Approximate values: calculated results with some random noise added.

In approximate r2SCAN (VASP, relaxed), the electron SBH shift associated with Al for Si in plane 1 (site 5, with 1 Ti and 4 Si as neighbours) at a contact of amorphous Ti0.50Si0.50 on Si, wide sample 6 is about -0.01 eV.
This section concerns substitutional Sn on Ge site 3, coordinated by 1 Ti, 2 Ge and 1 Si, in atomic layer 1 of the Si0.5Ge0.5/amorphous Ti0.33(Si,Ge)0.67 interface (sample 2), whose electron SBH shift in approximate HSE06 (VASP, unrelaxed, k points: 2, spin orbit: False) is about -0.1 eV.
Approximate HSE06 + SOC | Al in a void of the film (site 1, with 1 Ti, 2 Ge and 1 Si as neighbours) at a contact of amorphous Ti0.50(Si,Ge)0.50 on Si0.5Ge0.5, sample 11 | electron SBH shift | about -0.02 eV
For Sb_Si at the a-Ni0.50Si0.50/Si contact (plane 4, site 1, 4 Si neighbours, sample 1), we find the approximate r2SCAN (VASP, relaxed) electron SBH shift to be about -0.8 eV.
If you need the electron SBH shift for substitutional Sn on Ge site 3, coordinated by 1 Ni, 1 Ge and 2 Si, in atomic layer 1 of the Si0.5Ge0.5/amorphous Ni0.50(Si,Ge)0.50 interface (sample 2), approximate r2SCAN (VASP, unrelaxed, k points: 2, spin orbit: False) gives 0.1 eV.
In this work, the electron SBH shift for the phosphorus impurity occupying germanium site 4 in plane 3, surrounded by 3 Ge and 1 Si, at an amorphous Ti0.50(Si,Ge)0.50 contact on Si0.5Ge0.5 (sample 4) at the approximate r2SCAN (VASP, relaxed, force limit: 0.01) level is -0.44 eV.
[approximate r2SCAN (VASP, relaxed)] The electron SBH shift for the aluminum impurity occupying germanium site 3 in plane 1, surrounded by 1 Ge and 3 Si, at an amorphous Ti0.50(Si,Ge)0.50 contact on Si0.5Ge0.5 (sample 11) is 0.63 eV.
Checked the approximate r2SCAN (VASP, relaxed) electron SBH shift for As for Si in the film (site 13, with 6 Ti and 2 Si as neighbours) at a contact of amorphous Ti0.50Si0.50 on Si, sample 6 and got -0.06 eV.
For a substitutional arsenic impurity at the a-Ti0.50(Si,Ge)0.50-on-Si0.5Ge0.5 contact (sample 12, atomic plane 3, Si site 2, first shell of 2 Ge and 2 Si), approximate HSE06 (Ansatz, unrelaxed) gives the electron SBH shift as about -1.07 eV.
Applied to P at film void site 1 (neighbors Ti ×4, Ge ×2, Si ×1) in a-Ti0.62(Si,Ge)0.38/Si0.5Ge0.5 contact stack sample #4, approximate HSE06 + SOC gives the electron SBH shift as about 0.08 eV.
The predicted electron SBH shift for As for Si in plane 4 (site 1, with 4 Si as neighbours) at a contact of amorphous Ti0.33Si0.67 on Si, sample 3, using approximate r2SCAN (Ansatz, on VASP's structure, k points: 4), is -0.95 eV.
Result for P for Si in plane 3 (site 3, with 4 Si as neighbours) at a contact of amorphous Co0.50Si0.50 on Si, sample 2, approximate r2SCAN (VASP, relaxed, cells: 2) level, electron SBH shift: about -0.57 eV.
Next is the a-Ti0.33Si0.67/Si interface (sample 4) with C in a cavity of the amorphous film (site 2, no adjacent atoms), where approximate r2SCAN (VASP, relaxed) puts the electron SBH shift at -0.08 eV.
We report the approximate r2SCAN (VASP, relaxed, k points: 4) electron SBH shift for a substitutional gallium impurity at the a-Ti0.50(Si,Ge)0.50-on-Si0.5Ge0.5 contact (sample 17, atomic plane 4, Si site 1, first shell of 2 Ge and 2 Si) as 0.79 eV.
